These calculated values have been blurred a little, so none is exact.

For the Li interstitial at the interface between Si0.75Ge0.25 and the Si(110) substrate (sheet concentration of 0.6×10¹⁴ atoms/cm²) (remark: the alloy is an ordered stand-in), approximate r²SCAN gives the segregation energy from bulk Si as about -0.07 eV.
When S_As or S_P at the In0.5Ga0.5P/GaAs(001) interface (sheet concentration of 0.78×10¹⁴ atoms/cm²) is treated with approximate r²SCAN, the segregation energy E_seg from the GaAs interior is -0.20 eV.
System: Si_Al or Si_Ga at the AlN/GaN(0001) interface (sheet concentration of 2.85×10¹⁴ atoms/cm²); functional: approximate r²SCAN; segregation energy E_seg from the GaN interior: about 0.3 eV.
The approximate r²SCAN segregation energy E_seg from the Si0.5Ge0.5 interior for the Si0.5Ge0.5/Si(110) heterostructure with an interfacial Ge or Si atom replaced by Zn (sheet concentration of 1.19×10¹⁴ atoms/cm²) (remark: the alloy is an ordered stand-in) is about 0.08 eV.
Our approximate HSE estimate of the segregation energy E_seg from the Al0.25Ga0.75As interior for In in place of Al or Ga at the interface of Al0.25Ga0.75As on GaAs(001) (1.56×10¹⁴ per cm²) is 0.1 eV.
